This document contains no calculations or measurements, only machine-learned estimates of what each named method would give. Some random noise has been added.

Using ML-predicted r2SCAN, we find that the work of separation (relaxed separated slabs minus the joined interface, per unit area, with the impurity on its preferred side) for the interface between Cu(111) and Ga2O3(100) (β-gallia type) containing 7.6 atoms of O per square nanometre (remark: not checked against measurements) is 0.6 J/m².
Turning to the Ti(0001)-on-rock salt-structured HfC(001) interface carrying Cl at a coverage of 0.60 ML (remark: not checked against measurements), the ML-predicted r2SCAN relaxed film-substrate work of separation amounts to 0.1 J/m².
For the work of separation after relaxation of an interface holding Cl at an areal density of 13.1 nm^-2 between Pt(001) and wolframite-structured InTaO4(010) (remark: this method failed a lab check: a work of adhesion's change between two substrates), ML-predicted r²SCAN+rVV10 yields 0.4 J/m².
The table lists the ML-predicted r2SCAN relaxed separation work for the Au(111)/rock salt-structured VC(001) junction incorporating S at a coverage of 2/3 ML (remark: not checked against measurements) as 0.11 J/m².
